{"compound": "bilayer LuCl2", "method": "ML-r²SCAN+rVV10", "remark": "this method failed a lab check", "W_sep [J/m²]": 0.20}
{"compound": "Cs2PdP2S6", "space_group": "P21/c", "method": "ML-r²SCAN+rVV10", "remark": "without LO-TO splitting", "highest-frequency Γ mode without LO–TO splitting [cm^-1]": 638}
{"compound": "Li3NbSb8O18", "space_group": "#12", "system": "neutral Sb vacancy defect, Sb-rich", "method": "ML-r2SCAN", "defect formation energy [eV]": 3.8}
{"compound": "Ni3Si contact to c-BN (110)", "method": "ML-r²SCAN with HSE06 band edges", "remark": "this method failed a lab check", "Schottky barrier Φn [eV]": 3.0}